{"compound": "Fe2Ba3N4", "space_group": "P4/mnc", "method": "ML-HSE06", "predicted band gap [eV]": 1.51}
{"compound": "AlPdY2O5", "space_group": "Ima2", "system": "(411) surface plane", "method": "ML-r2SCAN", "surface energy [J/m2]": 1.38}
{"compound": "amorphous Sb–Se (26 at.% Sb and 74 at.% Se)", "method": "ML-r2SCAN+D3", "remark": "a learned potential made the glass", "formation energy [eV/atom]": -0.06}
{"compound": "amorphous La–Ge–Sb–Te (14 at.% La, 27 at.% Ge, 14 at.% Sb and 45 at.% Te)", "method": "ML-r2SCAN", "remark": "a learned potential made the glass", "static dielectric constant": 32.4}
{"compound": "Sc3In on top of InGaP2(001)", "method": "ML-r2SCAN", "interface energy [J/m²]": -1.80}
{"compound": "amorphous Sn-Ga-In-O (cation ratio Sn:Ga:In = 45:36:19)", "method": "ML-r2SCAN", "remark": "a learned potential made the glass", "static dielectric constant": 14.0}
{"compound": "Ca4LaO10B3", "space_group": "Cm", "method": "ML-r2SCAN", "static dielectric constant": 11.5}
{"compound": "film of Ga2O3(10-11) [R-3c] on Ba2ZrO4(001) [I4/mmm]", "method": "ML-r2SCAN+rVV10", "remark": "this method failed a lab check", "work of separation [J/m²]": 1.25}
{"compound": "Mo3Hf on amorphous SiO2", "method": "ML-r2SCAN", "remark": "a learned potential made the glass", "unrelaxed work of separation [J/m²]": 2.30}
{"compound": "Ca2BiO2(AsO4)", "space_group": "Cmc21", "system": "interstitial H, in the growth that favours it most", "method": "ML-r2SCAN with HSE06 band edges", "remark": "further charges may be stable", "formation energy with Fermi level in mid gap [eV]": 0.86}
{"compound": "VSe2F", "space_group": "P21/c", "system": "(100) surface plane", "method": "ML-r2SCAN+rVV10", "ionization energy [eV]": 5.83}
{"compound": "RhSn8Ge7F48", "space_group": "Fmmm", "method": "ML-GW (G₀W₀@r2SCAN)", "predicted band gap [eV]": 3.22}
{"compound": "H28SeN40O7", "space_group": "P-42m", "method": "ML-r2SCAN+rVV10", "mean electron effective mass [m_e]": 10.3}
{"compound": "amorphous Ge53Se31Te16", "method": "ML-r2SCAN+rVV10", "remark": "a learned potential made the glass", "formation energy [eV/atom]": -0.03}
{"compound": "In0.6875Ga0.3125As/In0.125Ga0.875As0.8125P0.1875 on In0.625Al0.375As(001)", "method": "ML-HSE06 + SOC", "remark": "this method failed a lab check", "hole barrier from the first layer into the second [eV]": -0.11}
{"compound": "HfZrO4", "space_group": "P21", "method": "ML-r2SCAN", "mean linear thermal expansion at 300 K [ppm/K]": 6.8}
{"compound": "amorphous Ge-Ta-Al-O-N (cation ratio Ge:Ta:Al = 71:15:14, N/(N+O) = 0.21)", "method": "an ML model of a learned potential", "density [g/cm³]": 4.31}
{"compound": "Ti2Ba3O7", "space_group": "Fmm2", "system": "substitutional vanadium on the Ti site", "method": "ML-HSE06", "remark": "further charges may be stable", "transition level above valence band (0/-1) [eV]": 2.78}
{"compound": "Pt3In2", "space_group": "R-3", "method": "ML-r2SCAN", "phonon-limited resistivity at 300 K [μΩ cm]": 17.6}
{"compound": "SnGaAg", "space_group": "P21/m", "system": "(10-2) surface plane", "method": "ML-RPBE", "adsorption energy of H by RPBE [eV]": 0.41}
{"compound": "amorphous Ga–Si–As–Se (13 at.% Ga, 17 at.% Si, 6 at.% As and 64 at.% Se)", "method": "ML-r2SCAN+D3", "remark": "a learned potential made the glass", "predicted gap without tail states [eV]": 1.95}
{"compound": "SrSnAsF", "space_group": "P4/nmm", "system": "As on F's site, in the growth that favours it most", "method": "ML-r2SCAN with HSE06 band edges", "remark": "further charges may be stable", "formation energy with Fermi level in mid gap [eV]": 2.78}
{"compound": "Rh2Cu2Ca5O12", "space_group": "P1", "system": "300 K", "method": "ML-r2SCAN", "isotopically pure lattice thermal conductivity [W/(m K)]": 2.63}
{"compound": "GaPtSn", "space_group": "P-62m", "method": "ML-r2SCAN", "plasma frequency [eV]": 5.43}